Estimated by a model fitted to DFT

ML-r²SCAN+rVV10 gives P-4m2 AlInAs2(100) [zincblende (110)] on Pbam Ca2SnO4(010) a work of separation of 2.11 J/m².

ML-r²SCAN+rVV10 predicts that orthorhombic AlTaO$_{4}$(010)/orthorhombic BiF$_{3}$(010) has a work of separation of 0.85 J/m².

ML-r²SCAN+rVV10 gives cubic ZrRu(110)/cubic SiGe(110) (remark: this method failed a lab check: work of separation) a work of separation of 3.61 J/m².

ML-r²SCAN+rVV10 gives rhombohedral Bi$_{2}$Se$_{3}$(0001)/trigonal MgO$_{2}$H$_{2}$(0001) a work of separation of 0.24 J/m².